We used a machine-learned model to estimate what the named method would give for every value below; these are not calculations or measurements. Some random noise has been added.

We consider a substitutional vanadium atom neighboring Na in an interstitial position in diamond (C), for which the ML-predicted HSE06 binding energy (positive if they attract) (between neutral defects) is about 2.1 eV.
For the Crᵢ–Nᵢ pair in Si, the binding energy (neutral defects, positive if bound) at the ML-predicted HSE06 level of theory is 1.9 eV.
Applied to Ta (110) on corundum-type Al2O3 (11-20) with 9.8e14 atoms/cm² of Si where the two meet (remark: not checked against measurements), ML-predicted r2SCAN gives the relaxed film-substrate work of separation as about 0.9 J/m^2.
Density functional theory with ML-predicted HSE06 puts the pairing energy for neutral pair from neutral constituents (isolated defects minus complex) for Ru_{i}–Au_{i} in zinc blende Si0.5Ge0.5 (long-range-ordered alloy) at about 0.91 eV.
What does ML-predicted HSE06 give for the Eb (neutral pair from neutral constituents, energy released on pairing) of interstitial Au next to interstitial Pd in diamond-cubic Ge (Fd-3m)? about 1.15 eV.
Within the ML-predicted HSE06 approximation, the binding energy (positive if they attract) (between neutral defects) for a defect pair of molybdenum replacing zinc and chlorine at an interstitial site in zinc-blende ZnTe takes the value 2.83 eV.
For W (110) deposited over 14.0 F atoms per square nanometre on HfC (001) (remark: not checked against measurements), the work of separation (relaxed, with the impurity staying on whichever surface gives the lower energy) expected from ML-predicted r2SCAN is 0.9 J/m^2.
The relaxed work of separation (impurity left on the energetically preferred surface) that ML-predicted r2SCAN assigns to the CuPd (110)/Sr-terminated SrVO3 (001) junction incorporating H at a coverage of 2/3 ML (remark: not checked against measurements) is 0.9 J/m^2.
For Ca on B's site next to P on N's site in BN (F-43m), the ML-predicted HSE06 association energy (neutral pair from neutral constituents, energy released on pairing) is -0.74 eV.
For one Mg atom in place of a host Si atom sitting between the Zr2Cu (relaxed from COD 1524981) film and the Si (111) surface (remark: an idealized interface), we find the ML-predicted r2SCAN bulk-to-interface segregation energy to be -3.0 eV.
For the Ag_Si–Cr_i pair in tetragonal ZrSiO4 (zirconium(IV) silicate) (I4_1/amd, #141), we find the ML-predicted HSE06 E_bind (neutral pair from neutral constituents, energy released on pairing) to be 7.71 eV.
The value we adopt for the ML-predicted r2SCAN interfacial dopant segregation energy of one Au atom in an interstitial position at the interface of Ge (001) with an overlayer of HfSi2 (remark: an idealized interface) is -3.0 eV.
